Ba5AlRu2O11(100) (P2_1), from the bulk band edges by ML-r²SCAN -> IP 2.72 eV
TiGe2O6 (Cc), (010) surface, from the bulk band edges by ML-r²SCAN -> IP 8.92 eV